Surrogate-model predictions.

Ca$_2$Co$_4$ZnSi$_3$ (space group P-4m2, tetragonal) by ML-r²SCAN → lowest plasmon 16.1 eV
Cu$_3$Zn$_2$In (space group Pcca, orthorhombic) by ML-r²SCAN → lowest plasmon 12.7 eV
Dy$_6$PdP$_2$ (space group P-62m, hexagonal) by ML-r²SCAN → lowest plasmon 14.4 eV
SrNi$_4$Sb$_{12}$ (space group Im-3, cubic) by ML-r²SCAN → lowest plasmon 15.5 eV
La2NiIr4Ge3 (space group P-4m2) by ML-r²SCAN → lowest plasmon 15.5 eV
Ba3Li4Si2 (space group C2/m) by ML-r²SCAN → lowest plasmon 9.3 eV
CsK$_2$Y$_2$Fe$_8$AuAs$_8$ (space group P4/mmm, tetragonal) by ML-r²SCAN → lowest plasmon 14.6 eV
CaAu$_5$Si$_2$ (space group Immm, orthorhombic) by ML-r²SCAN → lowest plasmon 12.5 eV
La3Ir3Zn2 (space group Cmcm) by ML-r²SCAN → lowest plasmon 12.3 eV
Ta$_5$CS$_4$ (space group I4/mmm, tetragonal) by ML-r²SCAN → lowest plasmon 22.5 eV
Sr$_3$Ag$_2$As$_3$ (space group Cmcm, orthorhombic) by ML-r²SCAN+rVV10 → lowest plasmon 12.5 eV
Nb$_2$IrSn (space group P4/mmm, tetragonal) by ML-r²SCAN → lowest plasmon 18.0 eV
La3YP6Rh8C2 (space group Cmmm) by ML-r²SCAN → lowest plasmon 16.8 eV
Pt$_2$TiSn (space group Fm-3m, cubic) by ML-r²SCAN → lowest plasmon 13.7 eV
Hf$_2$Ti$_5$Be$_3$Ag (space group R-3m, rhombohedral) by ML-r²SCAN → lowest plasmon 16.1 eV
BaMg$_5$ (space group Cmcm, orthorhombic) by ML-r²SCAN → lowest plasmon 9.3 eV
BaY4Ag5 (space group P4/mmm) by ML-r²SCAN → lowest plasmon 10.6 eV
YbLaZn$_{10}$ (space group Pmmm, orthorhombic) by ML-r²SCAN → lowest plasmon 12.3 eV
TbNiSb$_2$ (space group Cmcm, orthorhombic) by ML-r²SCAN → lowest plasmon 15.7 eV
SrPt3Ga6 (space group P21/m) by ML-r²SCAN → lowest plasmon 14.0 eV
Ti$_2$Ni$_9$Ga (space group P-1, triclinic) by ML-r²SCAN → lowest plasmon 13.5 eV
Sc$_4$Tl$_5$Ag$_2$ (space group P2/m, monoclinic) by ML-r²SCAN → lowest plasmon 11.4 eV
Ag$_3$PdZn (space group C2/m, monoclinic) by ML-r²SCAN → lowest plasmon 8.4 eV
HfTi2Ga3 (space group P-3m1) by ML-r²SCAN → lowest plasmon 16.4 eV